Surrogate-model predictions

formula; case; functional; remark; result
monoclinic HfO₂; La–Na complex (La_{Hf}–Naᵢ); estimated DFT-HSE06; shallow levels aren't counted; E(2+/+) - E_VBM 0.2 eV
sapphire (Al₂O₃); Cu–Cu complex (Cuᵢ–Cuᵢ); surrogate DFT-HSE06; shallow levels aren't counted; E(4+/3+) - E_VBM 2.1 eV